monoclinic AlBaB₂O₅ (space group C2, #5) | ML-r²SCAN | C12: 50 GPa
tetragonal V₅RaSb₂ (space group P-4m2, #115) | ML-r²SCAN | C12: 28 GPa
tetragonal Sn₆MnMg (space group P4/mmm, #123) | ML-r²SCAN | C12: 42 GPa
monoclinic KSbSeS (space group C2/c, #15) | ML-r²SCAN+rVV10 | C12: 12 GPa
Ni2Sn5 (space group I4/mmm) | ML-r²SCAN | C12: 57 GPa
monoclinic CoZn₁₂Al₇Sr₄ (space group C2/m, #12) | ML-r²SCAN | C12: 37 GPa
orthorhombic Ni₂MgP₄ (space group Fddd, #70) | ML-r²SCAN | C12: 74 GPa
tetragonal Bi₃Y₄Se (space group I4/mmm, #139) | ML-r²SCAN+rVV10 | C12: 19 GPa
trigonal Ga₂InGe₃ (space group P3m1, #156) | ML-r²SCAN | C12: 41 GPa
tetragonal Zn₅RhSr₂ (space group I4mm, #107) | ML-r²SCAN | C12: 27 GPa
tetragonal Sn₂Mg₂Y₂N (space group I4/mmm, #139) | ML-r²SCAN | C12: 57 GPa
hexagonal BeZn₄Hf₉ (space group P6₃/mmc, #194) | ML-r²SCAN | C12: 78 GPa
hexagonal YMgSi₄N₇ (space group P6₃mc, #186) | ML-r²SCAN | C12: 129 GPa
NbSi (space group Pnma) | ML-r²SCAN | C12: 143 GPa
monoclinic RaBaB₂O₅ (space group P2₁/c, #14) | ML-r²SCAN | C12: 39 GPa
monoclinic NiNbSe₃ (space group P2₁/m, #11) | ML-r²SCAN+rVV10 | C12: 27 GPa
CoSb2F8 (space group C2/m) | ML-r²SCAN | C12: 21 GPa
orthorhombic B₃Mg₃Si₈ (space group Immm, #71) | ML-r²SCAN | C12: 60 GPa
tetragonal BaFe₂B (space group P4/mmm, #123) | ML-r²SCAN | C12: 38 GPa
triclinic Ag₅Ga₃ScSr₂ (space group P-1, #2) | ML-r²SCAN | C12: 43 GPa
rhombohedral GaY₈Te₄Se₃ (space group R-3m, #166) | ML-r²SCAN+rVV10 | C12: 36 GPa
monoclinic VRu₂Te₆ (space group C2/m, #12) | ML-r²SCAN | C12: 37 GPa
trigonal Ga₃Ni₁₂Cr (space group P312, #149) | ML-r²SCAN | C12: 164 GPa
hexagonal Rh₅Bi₃GaNb (space group P-6m2, #187) | ML-r²SCAN | C12: 121 GPa
orthorhombic Zn₁₀YHo (space group Pmmm, #47) | ML-r²SCAN | C12: 59 GPa
trigonal InBiO₂ (space group P-31m, #162) | ML-r²SCAN+rVV10 | C12: 93 GPa
U2Co2Al (space group Immm) | ML-r²SCAN | C12: 92 GPa
tetragonal Pd₆MnCr (space group P4/mmm, #123) | ML-r²SCAN | C12: 142 GPa
tetragonal Ni₆Al₁₉Ge₄ (space group P4/mmm, #123) | ML-r²SCAN | C12: 66 GPa
monoclinic C₆H₁₆I₄N₂Pb (space group P2₁/c, #14) | ML-r²SCAN+rVV10 | C12: 10 GPa
rhombohedral WB₆ (space group R-3c, #167) | ML-r²SCAN | C12: 133 GPa
monoclinic AlCu₂S₃ (space group Cc, #9) | ML-r²SCAN+rVV10 | C12: 70 GPa